Machine-learning estimates for materials that may not exist:

[ML-HSE06] C₃SrW in Cmcm, No. 63: predicted band gap = 0.00 eV
[ML-r2SCAN+rVV10] nickel monoaluminide (110) on a zinc fluoride (110) substrate (remark: this method failed a lab check): work of separation = 0.74 J/m²
[ML-r2SCAN with HSE06 band edges] NdO₁₄Tb₃Zr₄ in Fd3̄m, No. 227, O-site Te (TeO), in the growth limit that most favours this defect (remark: further charges may be stable): formation energy with Fermi level in mid gap = 3.43 eV
[ML-r2SCAN+rVV10] H₆I₂K₄O₉Sb₂ in P2₁, No. 4: bulk modulus = 20.5 GPa
[ML-r2SCAN+rVV10] rhodium(111) on a lanthanum oxybromide (001) substrate (remark: this method failed a lab check): work of separation = 0.60 J/m²
[ML-r2SCAN+rVV10 on a learned potential's paths] AgGaSe₃Zn in Cm, No. 8, Agᵢ diffusion, ion charge: 1, path: the easiest: migration barrier = 0.07 eV
[ML-r2SCAN+U] CuZnAl4O8 in F-43m: bulk modulus = 210 GPa
[ML-r2SCAN with HSE06 band edges] ZnGeAs2 in I-42d, Fe on Zn's site (remark: further charges may be stable): transition level above valence band (+1/0) = 0.13 eV
[ML-r2SCAN with HSE06 band edges] ScIn3 on GaAs(001) (remark: this method failed a lab check): electron barrier = 0.26 eV
[ML-r2SCAN+rVV10] Cmce Ga(111) on Pm-3m BaSnO3(110) (remark: this method failed a lab check): work of separation = 1.52 J/m²
[ML-r2SCAN] B₆CuNb₂ in P6/mmm, No. 191, (0001) surface plane: work function = 4.67 eV
[ML-B3LYP] Cl₂ErNaNbO₃ in P1̄, No. 2: static dielectric constant = 9.9
[ML-r2SCAN] Cr₇O₁₂Ti in P1, No. 1: formation energy = -2.50 eV per atom
[ML-r2SCAN+rVV10 with HSE06 band edges] sodium(110) on a lithium metasilicate (100) substrate: electron barrier = 1.69 eV
[ML-r2SCAN+rVV10 with HSE06 band edges] silicon(111) contacted by FeCo(110) (remark: this method failed a lab check): electron barrier = 0.56 eV
[ML-r2SCAN+rVV10] Pm-3m ScAl3(111) on P-3m1 BaMg2Sb2(0001) (remark: this method failed a lab check): work of separation = 1.04 J/m²
[ML-HSE06] CrLa₄LiO₈ in Cmmm, No. 65, (131) surface plane, from the bulk band edges: ionization energy = 5.62 eV
[ML-r2SCAN on a learned potential's paths] O₆₄RuZr₃₁ in P4̄2m, No. 111, Ruᵢ diffusion, ion charge: 2, path: the easiest: migration barrier = 1.45 eV
[ML-r2SCAN] amorphous SiO2/HfO2 with an oxide layer of 50% Mo and 50% Mg (remark: a learned potential made the glass; this method failed a lab check; the HfO2 is largely crystalline): threshold shift = -0.240 V
[ML-r2SCAN and HSE06] Sb3O4F in Fd-3m: static dielectric constant = 15.9
[ML-r2SCAN with hybrid band edges] amorphous In0.7Hf0.3O1.65 on GaN (remark: a learned potential made the glass; this method failed a lab check): electron barrier = -0.80 eV
[ML-r2SCAN] Ba₃Mn₂S₇ in I4/mmm, No. 139: bulk modulus = 56 GPa
[ML-r2SCAN+rVV10] ordered Zn₀.₇₅Mg₀.₂₅Te in I4̄2m, No. 121, temp. 300 K: isotopically pure lattice thermal conductivity = 13.1 W/(m K)
[ML-r2SCAN+rVV10] Sc2S3 in R-3 (remark: without LO-TO splitting): highest zone-center phonon = 371 cm⁻¹
[ML-r2SCAN] Pt alloyed with Zr (T = 500 K): free energy of segregation to grain boundaries = -0.21 eV
[ML-r2SCAN] NiSnTe₃ in Amm2, No. 38, (120) surface plane: surface energy = 0.21 J/m²
[ML-HSE06] Zn2GaCr3S8 in R-3m: electronic permittivity = 7.28
[ML-r2SCAN+rVV10 with HSE06 band edges] monolayer HfSe2 on Hf(0001) (remark: this method failed a lab check): electron barrier = 0.22 eV
[ML-r2SCAN+rVV10] CsMgRhCl6 in P312: electron effective mass = 10.8 electron masses
[ML-HSE06] CoNiO₅V in C2/c, No. 15 (remark: without LO-TO splitting): highest zone-center phonon = 906 cm⁻¹
[ML-r2SCAN+rVV10] AgBr₆Rb₂Ru in P2₁/c, No. 14: predicted band gap = 0.38 eV
[ML-r2SCAN] NbC on β-Ga2O3(100): interface energy = 0.56 J/m²